Estimated by a model fitted to DFT

When a pair made of a Cu interstitial defect and a Na interstitial defect in monoclinic HfO2 in P21/c, No. 14 is calculated with ML-HSE06 (remark: shallow levels aren't counted), the ε(2+/0) − E_v is 4.53 eV.